ML-r2SCAN+rVV10 gives cubic VN(100) grown on trigonal PtSe2(0001) (remark: this method failed a lab check) an interfacial work of separation of 0.80 J/m2.
ML-r2SCAN+rVV10 gives cubic HfW2(110) grown on orthorhombic LaGaO3(001) (remark: this method failed a lab check) an interfacial work of separation of 3.29 J/m2.